Estimates for ideal, clean interfaces

{"formula": "hexagonal LaGa2(0001) on an orthorhombic Ni2Si(101) substrate", "xc": "ML-r2SCAN+rVV10", "work per unit area to separate the interface into two free surfaces [J/m2]": 2.92}